Estimates for ideal, clean interfaces

Q: What does ML-estimated r2SCAN+rVV10 give for hexagonal BeO (10-10) grown on orthorhombic BaB2Se6 (001)?
A: The work of separation is 0.3 J/m².

Q: What does ML-estimated r2SCAN+rVV10 give for cubic CdS (100) grown on tetragonal Ba2CaWO6 (110)?
A: The work of separation is 1.17 J/m².

Q: What does ML-estimated r2SCAN+rVV10 give for cubic Rb2S (111) grown on cubic RbCl (110)?
A: The work of separation is 0.24 J/m².

Task: estimate the ML-estimated r2SCAN+rVV10 result for cubic ZrMo2 (110) grown on monoclinic ScTaO4 (110) (remark: this method failed a lab check: work of separation).
Answer: work of separation 2.46 J/m²

Q: What does ML-estimated r2SCAN+rVV10 give for cubic SrF2 (111) grown on tetragonal TlInSe2 (100)?
A: The work of separation is 0.25 J/m².

Q: What does ML-estimated r2SCAN+rVV10 give for antiperovskite Ti3InN (100) grown on trigonal Ge2As2Te5 (0001) (remark: this method failed a lab check: work of separation)?
A: The work of separation is 1.97 J/m².

Q: What does ML-estimated r2SCAN+rVV10 give for hexagonal Sc2O2S (0001) grown on cubic Xe (100)?
A: The work of separation is 0.17 J/m².

Q: What does ML-estimated r2SCAN+rVV10 give for the Ir (001)–SiC (110) (zinc blende type) interface (remark: this method failed its lab check)?
A: The work of separation is 4.43 J/m².

Task: estimate the ML-estimated r2SCAN+rVV10 result for the Mo (110)–paratellurite-structured TeO2 (101) interface (remark: this method failed a lab check: a work of adhesion's change between two substrates).
Answer: work of separation 2.96 J/m²

Q: What does ML-estimated r2SCAN+rVV10 give for hexagonal TaSi2 (0001) grown on tetragonal MoSi2 (101)?
A: The work of separation is 3.33 J/m².

Q: What does ML-estimated r2SCAN+rVV10 give for hexagonal BaAgP (10-10) grown on cubic CaS (100)?
A: The work of separation is 0.54 J/m².

Task: estimate the ML-estimated r2SCAN+rVV10 result for tetragonal AgLaOS (001) grown on tetragonal Cu2ZnSiTe4 (001).
Answer: work of separation 1.18 J/m²

Q: What does ML-estimated r2SCAN+rVV10 give for hexagonal TaB2 (0001) grown on tetragonal AlInP2 (100) [zincblende (110)] (remark: this method failed a lab check: work of separation)?
A: The work of separation is 2.9 J/m².

Q: What does ML-estimated r2SCAN+rVV10 give for the Ir (001)–tungsten carbide-structured MoC (10−10) interface (remark: this method has passed no lab check, and failed one on pairs that react)?
A: The work of separation is 5.35 J/m².

Q: What does ML-estimated r2SCAN+rVV10 give for C15 YPt2 (111) grown on cubic ScPd3 (111)?
A: The work of separation is 3.42 J/m².

Task: estimate the ML-estimated r2SCAN+rVV10 result for P6/mmm ThNi2(0001) on F-43m BN(110) (remark: this method failed a lab check: work of separation).
Answer: work of separation 1.93 J/m²